Approximate values from a learned model:

Crystal, Symmetry, System, Functional, Remark, Result
ZrPd on amorphous Al2O3, -, -, ML-DFT-r2SCAN, a learned potential made the glass; this method failed a lab check, effective work function 3.89 eV
monoclinic Th2HfTaON5, Pc, -, ML-DFT-r2SCAN, -, bulk modulus 215 GPa
Pd(111) bonded to Zr-terminated CaZrO3(010), -, -, ML-r2SCAN+rVV10 with HSE06 band edges, -, electron barrier 2.94 eV
Mg2As2O7, C2/m, "(110) surface, from the bulk band edges", ML-DFT-r2SCAN, -, ionization energy 8.08 eV